Calculated results with some random noise added

garnet Y3Al5O12, interstitial P diffusion, q=+5; approximate r2SCAN meta-GGA; 3D migration energy barrier Em 3.32 eV
HfSiO4 [I41/amd], Ag migration by the interstitial mechanism, zircon-type, charge 0, unpaired electrons: 1; approximate HSE06 hybrid DFT; migration barrier along [0 0 1] 0.14 eV
GaN, F_i-H_i pair; approximate HSE06 hybrid DFT (remark: F_i–H_i can rearrange into a lower defect; F_i can rearrange into a lower defect); binding energy of the complex ((F_i-H_i)[0] formed from F_i[-] + H_i[+], energy cost of separating the pair) 1.19 eV
2H-WSe2, Re_W-V_W pair; approximate HSE06 hybrid DFT (remark: at or just beyond a band edge in HSE06); Ec − ε(2-/3-) -0.06 eV
monoclinic Ga2O3, C_O-Li_i pair; approximate HSE06 hybrid DFT (remark: the host may rearrange around C_O–Li_i(+3); the host may rearrange around C_O–Li_i(+4)); ε(4+/3+) − Ev 1.68 eV
sapphire (Al2O3), Hf_Al-V_O pair; approximate HSE06 hybrid DFT; ε(0/-) − Ev 6.19 eV
ZrSiO4 [I41/amd], P on Si's site; approximate HSE06 hybrid DFT (remark: some electrons of P_Si(-3) may be the host's own); ε(-/3-) − Ev 6.33 eV
2H-MoS2 [P63/mmc], Re on Mo's site next to a vacancy of Mo; approximate HSE06 hybrid DFT (remark: Re_Mo–v_Mo(-3) may not be converged; at or just beyond a band edge in HSE06); Ec − ε(2-/3-) -0.08 eV
α-quartz SiO2, As_Si-H_i pair; approximate HSE06 hybrid DFT (remark: As_Si–H_i(+2) is lower with its parts further apart); binding energy of the complex ((As_Si-H_i)[2+] formed from As_Si[+] + H_i[+], energy cost of separating the pair) -1.54 eV
h-BN [P63/mmc], Al_B-V_N pair; approximate HSE06 hybrid DFT (remark: Al_B–v_N(-1) has rearranged away from the named sites); ε(0/-) − Ev 3.3 eV
cubic Y2O3 [Ia-3], F on O's site next to Ge on Y's site; approximate HSE06 hybrid DFT; ε(2+/0) − Ev 3.45 eV
zinc-blende AlAs [F-43m], O on As's site next to a vacancy of As; approximate HSE06 hybrid DFT (remark: the host may rearrange around O_As–v_As(0); the host may rearrange around O_As–v_As(-1); O_As–v_As can rearrange into a lower defect); ε(0/-) − Ev 1.83 eV